K<sub>4</sub>Bi<sub>3</sub>SbO<sub>12</sub> (R-3, rhombohedral); ML-DFT-r2SCAN; estimated band-gap energy 1.82 eV
WIr4Tl (I4/mmm); ML-DFT-r2SCAN; estimated band-gap energy 0.00 eV
Dy<sub>4</sub>MnSi<sub>2</sub>S<sub>3</sub>O<sub>9</sub> (I4<sub>1</sub>/amd, tetragonal); ML-DFT-r2SCAN (remark: 4f levels left out); estimated band-gap energy 0.72 eV
Ag15H6Se4S2N3 (Pc); ML-r²SCAN+rVV10; estimated band-gap energy 0.62 eV
RbMnNpO<sub>6</sub> (P312, trigonal); ML-DFT-r2SCAN; estimated band-gap energy 1.10 eV
Ca<sub>2</sub>PdSi<sub>12</sub> (P4/mmm, tetragonal); ML-DFT-r2SCAN; estimated band-gap energy 0.00 eV
Li<sub>2</sub>TaSbO<sub>6</sub> (P-1, triclinic); ML-r²SCAN+rVV10; estimated band-gap energy 3.84 eV
LaYTa<sub>2</sub>Si<sub>2</sub>C (Cm, monoclinic); ML-DFT-r2SCAN; estimated band-gap energy 0.00 eV
Y<sub>3</sub>Au<sub>2</sub>Al<sub>7</sub> (R-3m, rhombohedral); ML-DFT-r2SCAN; estimated band-gap energy 0.00 eV
MgSc<sub>12</sub>Re<sub>20</sub>W<sub>3</sub> (Pnnm, orthorhombic); ML-DFT-r2SCAN; estimated band-gap energy 0.00 eV
ZrPtZnIn (F-43m, cubic); ML-DFT-r2SCAN; estimated band-gap energy 0.00 eV
SrV<sub>2</sub>ZnGe<sub>2</sub>Cl<sub>12</sub> (P-1, triclinic); ML-DFT-r2SCAN; estimated band-gap energy 1.81 eV
Ca<sub>2</sub>Cu<sub>3</sub>PdAl<sub>4</sub> (P-4m2, tetragonal); ML-DFT-r2SCAN; estimated band-gap energy 0.00 eV
ZnSiBi2 (I-42d); ML-DFT-r2SCAN; estimated band-gap energy 0.00 eV
InTe<sub>2</sub>Se<sub>2</sub> (Cm, monoclinic); ML-r²SCAN+rVV10; estimated band-gap energy 0.00 eV
Ti<sub>15</sub>VN<sub>8</sub> (P-6c2, hexagonal); ML-DFT-r2SCAN; estimated band-gap energy 0.00 eV